Machine-learning estimates, not calculations

* I4_1/amd Sn (100)/P4_2/mnm GeO2 (110): estimated r2SCAN+rVV10 (remark: this method failed a lab check: work of separation) work of separation 0.9 J/m²
* Pnma MgB4 (100)/P2_12_12_1 BaSiO3 (001): estimated r2SCAN+rVV10 work of separation 1.03 J/m²
* Fdd2 Au2O3 (110)/P2_1/c ZnAs2 (100): estimated r2SCAN+rVV10 work of separation 2.68 J/m²
* P6/mmm MgB2 (10-10)/Im-3m Fe (110): estimated r2SCAN+rVV10 work of separation 5.19 J/m²